Surrogate-model predictions

| Formula | Method | Remark | Separation work [J m-2] |
|---|---|---|---|
| orthorhombic Fe3C(010)/H-phase Ti2AlN(0001) junction | estimated r2SCAN+rVV10 | - | 4.9 |
| tetragonal SrGa4(101)/PbFCl-type LaSF(001) junction | estimated r2SCAN+rVV10 | this method failed a lab check: work of separation | 0.8 |